# Output of a DFT surrogate for real and hypothetical materials (not first-principles results)

Crystal  Symmetry  System  Method  H2O adsorption energy (HSE06) [eV]
CuMnLaGe2  I-4m2, tetragonal  (100)-oriented surface  an ML model of the study of adsorption in HSE06 (starting from r2SCAN's structures)  -0.76